Estimates for ideal, clean interfaces

| Formula | Functional | Remark | Work of separation [J/m²] |
|---|---|---|---|
| perovskite LaLuO$_3$(100)/tetragonal BaTiO$_3$(110) interface | ML-r2SCAN+rVV10 | - | 2.7 |
| cubic FeNi$_3$(100)/1T-PdTe$_2$(0001) interface | ML-r2SCAN+rVV10 | - | 2.3 |
| cubic FeRh(110)/hexagonal Nb$_3$Se$_4$(10-10) interface | ML-r2SCAN+rVV10 | - | 1.8 |
| I41/amd Sn(101) on P4/mbm Nb3Si2(100) | ML-r2SCAN+rVV10 | - | 2.7 |
| hexagonal MoC(10-10)/cubic InP(110) interface | ML-r2SCAN+rVV10 | this method failed a lab check: work of separation | 1.7 |
| R32 Ni3S2(01-12) on Pm-3m YPd3(100) | ML-r2SCAN+rVV10 | - | 2.9 |
| tetragonal MnPd(101)/scheelite CaWO$_4$(101) interface | ML-r2SCAN+rVV10 | this method failed a lab check: work of separation | 0.9 |
| trigonal Ta$_2$C(01-11)/cubic SiGe(110) interface | ML-r2SCAN+rVV10 | this method failed a lab check: work of separation | 2.8 |
| Pbcn Mo2C(101) on P6/mmm YSi2(11-20) | ML-r2SCAN+rVV10 | - | 3.5 |
| fcc Pt(100)/orthorhombic Ir$_2$Si(100) interface | ML-r2SCAN+rVV10 | - | 4.5 |
| tetragonal MoO$_2$(001)/tetragonal Ni$_2$B(110) interface | ML-r2SCAN+rVV10 | - | 2.4 |
| Cu3Au(111) on Ca-ended CaTiO3(010) (orthorhombic perovskite structure) | ML-r2SCAN+rVV10 | this method failed a lab check: a work of adhesion's change between two substrates | 1 |
| ilmenite-type CaSnO$_3$(01-12)/cubic BP(110) interface | ML-r2SCAN+rVV10 | - | 1.1 |
| R-3m Bi2Te3(0001) on Fm-3m CaTe(100) | ML-r2SCAN+rVV10 | - | 0.3 |
| cubic ZnSe(111)B/rhombohedral KErTe$_2$(0001) interface | ML-r2SCAN+rVV10 | - | 0.6 |
| tetragonal Nb$_3$B$_2$(100)/hexagonal NiSb(10-10) interface | ML-r2SCAN+rVV10 | - | 3.1 |
| Pt(001)/corundum-structured Al$_2$O$_3$(11−20) stack | ML-r2SCAN+rVV10 | this method failed a lab check: a work of adhesion's change between two substrates | 1.4 |
| pyrite-type PdSb$_2$(100)/cubic CaO(100) interface | ML-r2SCAN+rVV10 | this method failed a lab check: work of separation | 0.5 |
| I4/mmm MoSi2(110) on Fm-3m VH2(111) | ML-r2SCAN+rVV10 | - | 2.7 |
| V(110) on Sb2O3(100) (valentinite structure) | ML-r2SCAN+rVV10 | this method failed a lab check: a work of adhesion's change between two substrates | 1.1 |
| D0a TaNi$_3$(010)/cubic CoSi(100) interface | ML-r2SCAN+rVV10 | - | 4.9 |
| fcc Co(110)/cubic CoAl(100) interface | ML-r2SCAN+rVV10 | - | 4.6 |
| monoclinic NbTe$_2$(20-1)/monoclinic TaS$_3$(10-1) interface | ML-r2SCAN+rVV10 | - | 0.3 |
| P6422 TaSi2(10-11) on Im-3m Mo(110) | ML-r2SCAN+rVV10 | - | 4.3 |